# Properties predicted by machine learning for possibly hypothetical materials

Calculations on the (112̄0) surface of SrPtPoO₆ (space group P312) with ML-DFT (r2SCAN) yield a γ_surf of 1.2 J/m^2.
With ML-DFT (r2SCAN), we obtain for the (101) surface of Mn-Co-Al compound MnCo₅Al₆ (space group Cmmm) a γ_surf of 2.4 J/m^2.